Learned estimates of DFT results for real and hypothetical materials (not calculations).

ML-r2SCAN+rVV10 gives a NiPt(103) slab (I4/mmm, no. 139) a surface energy of 2.34 J/m2.